Values estimated by a neural network for real and hypothetical materials

ML-r²SCAN predicts that the PdSn4/InGaAs2(001) interface has an interfacial energy γ of 0.57 J m-2.
ML-r²SCAN gives ZrAg on BeTe(110) an interfacial energy γ of -0.05 J m-2.
ML-r²SCAN predicts that the Nb3Rh/AlGaSb2(001) interface has an interfacial energy γ of 0.59 J m-2.
ML-r²SCAN predicts that the YIr/AlGaN2(000-1) interface has an interfacial energy γ of 1.01 J m-2.
ML-r²SCAN predicts that the Ta2Ni/InGaAs2(001) interface has an interfacial energy γ of 0.62 J m-2.
ML-r²SCAN gives VB on c-BN(001) an interfacial energy γ of 4.65 J m-2.
ML-r²SCAN predicts that the Zr5Te4/AlN(10-10) interface has an interfacial energy γ of 1.87 J m-2.
ML-r²SCAN gives the PtTe/InAlP2(001) interface an interfacial energy γ of 0.49 J m-2.
ML-r²SCAN predicts that the RhPb2/InP(110) interface has an interfacial energy γ of 0.52 J m-2.
ML-r²SCAN gives the Ni3Sn4/Ge(001) interface an interfacial energy γ of 0.81 J m-2.
ML-r²SCAN gives the LaZn4/AlSb(001) interface an interfacial energy γ of 0.03 J m-2.
ML-r²SCAN gives TiSi2 on F-terminated diamond(111) an interfacial energy γ of -4.09 J m-2.
ML-r²SCAN predicts that the Rh3Se8/InAs(110) interface has an interfacial energy γ of 0.50 J m-2.
ML-r²SCAN gives the HfSi2/GaP(001) interface an interfacial energy γ of 0.25 J m-2.
ML-r²SCAN gives the Nb3Ge/ZnTe(110) interface an interfacial energy γ of 0.94 J m-2.
ML-r²SCAN gives the TiC/AlP(110) interface an interfacial energy γ of 0.78 J m-2.